A fitted model's guesses for known or invented materials

Calculations on BaCePuPN5 [P-4] with ML-r2SCAN yield an electron effective mass of 9 electron masses.
With ML-r2SCAN+rVV10 with HSE06 band edges, we obtain for a Bi(0001) contact to single-layer GaTe (remark: this method failed a lab check) an electron barrier of 0.4 eV.
With ML-r2SCAN, we obtain for amorphous Se68Ti32 oxynitride with 81% N (remark: a learned potential made the glass) a static dielectric constant of 17.
With ML-r2SCAN+rVV10, we obtain for WCs2S4 [Pnma] a hole mass of 2.0 m_e.
Calculations on Li in an interstitial position in CaSr3O4 [Pm-3m] with an ML model of the study of a defect (r2SCAN, against HSE06's band edges) (remark: further charges may be stable) yield a defect's formation energy in mid-gap, under the growth that favours it of 0.2 eV.
With ML-HSE06 + spin-orbit coupling, we obtain for InP/InP0.6875As0.3125, (110) orientation, at the in-plane lattice constant of GaSb (remark: this method failed a lab check) a hole barrier from the first layer into the second of -0.1 eV.
With ML-r2SCAN, we obtain for Ba4NGa3 [Amm2] a shear modulus of 13 GPa.
Calculations on AgLiK2Sb4O12 [P4/mmm] with ML-HSE06 yield an estimated band gap of 1.4 eV.
Calculations on Na2La2Mg2AlO10 [I4/mmm] with ML-r2SCAN yield a shear modulus of 49 GPa.
With ML-HSE06 + spin-orbit coupling, we obtain for Al0.1875In0.8125As/Al0.4375Ga0.5625As0.0625Sb0.9375, (110) orientation, at the in-plane lattice constant of InAs (remark: this method failed a lab check) a hole barrier from the first layer into the second of -0.5 eV.
Calculations on amorphous Ta57Sb24Si19 oxide with ML-r2SCAN+rVV10 (remark: a learned potential made the glass) yield a Young's modulus of 83 GPa.
With ML-r2SCAN, we obtain for BiAlV2O8 [P-3m1] an estimated band gap of 3.1 eV.
With ML-RPBE, we obtain for a (1 1 0) slab of AlCu3 [P4/mmm] an adsorption energy of H by RPBE of -0.1 eV.
Calculations on Li on Mg's site in MgZn2Te3 [Cc] with ML-DD-RSH-CAM (remark: further charges may be stable) yield a transition level above valence band (0/-1) of 0.1 eV.
With ML-r2SCAN, we obtain for MgCrSc5 [P-6] an estimated band gap of 0.0 eV.
With ML-r2SCAN, we obtain for CaLaO4B [Pnma] an electronic permittivity of 3.3.
Calculations on Ga4CuCoLa2 [P-3m1] with ML-r2SCAN yield a shear modulus of 39 GPa.
With ML-r2SCAN, we obtain for melt-quenched amorphous silicon aluminum strontium oxynitride (Al/(Si+Al+Sr) = 0.27, Sr/(Si+Al+Sr) = 0.26, N/(N+O) = 0.13) (remark: a learned potential made the glass) an estimated gap with tail states of 3.6 eV.
With ML-HSE06, we obtain for amorphous La70Si30 oxide (remark: a learned potential made the glass) an estimated gap with tail states of 5.3 eV.
Calculations on a (21-31) slab of MnSi2Cr4 [R-3m] with ML-r2SCAN+rVV10 yield a work function of 4.2 eV.
With ML-r2SCAN, we obtain for Cu4Y3Ge4 [Cm] a phonon-limited resistivity at 300 K of 26 μΩ cm.
With ML-r2SCANh, we obtain for Ba2RaMgNb2Al2O12 [Cc] (remark: without LO-TO splitting) a highest zone-center phonon of 882 cm⁻¹.
Calculations on AlZn3Mg12Se16 [R3m] with ML-r2SCAN (remark: without LO-TO splitting) yield a highest zone-center phonon of 349 cm⁻¹.
Calculations on HgBaS2 [Pa-3] (for T = 300 K) with ML-r2SCAN yield an isotopically pure lattice thermal conductivity of 1.0 W/(m K).
With ML-r2SCAN+rVV10, we obtain for monolayer SnSe2 on CoSi2(110) a unrelaxed work of separation of 3.5 J/m².
With ML-HSE06 + spin-orbit coupling, we obtain for Ga0.6875In0.3125As/Al0.375In0.625P, (001) orientation, at the in-plane lattice constant of GaAs (remark: this method failed a lab check) a hole barrier from the first layer into the second of 0.7 eV.
With ML-r2SCAN, we obtain for the RhAs–Si(100) interface, with interfacial Mo an interface energy of 0.4 J/m².
Calculations on Al_{i} migration in Al3Sc2Si [Fd-3m] (path: the easiest) with ML-r2SCAN on a learned potential's paths yield a migration barrier of 0.6 eV.
With ML-r2SCAN, we obtain for amorphous Fe89Ti11 oxide (remark: a learned potential made the glass) a static dielectric constant of 17.
Calculations on Ir6Fe6Zn2Y3Tb [Pm] with ML-r2SCAN yield a plasma frequency of 2.3 eV.
Calculations on β-Ga0.75Al1.25O3/β-Ga1.75In0.25O3, (−201) orientation, at the in-plane lattice constant of β-Ga2O3 with an ML model of a dielectric-dependent hybrid + spin-orbit coupling (remark: this method failed a lab check) yield an electron barrier from the first layer into the second of -1.1 eV.
Calculations on the (100) surface of CsPdF5 [P212121] with ML-r2SCAN yield an ionization energy of 7.8 eV.